ML estimates for materials that may not exist:

ML-r2SCAN run on Tc3Os in contact with a-ZrO2 (remark: a learned potential made the glass; this method failed a lab check) finished: effective work function of the metal on the dielectric = 4.29 eV
ML-r2SCAN run on HgMg2Cs3F9 (space group No. 164) finished: mh = 6.5 m_e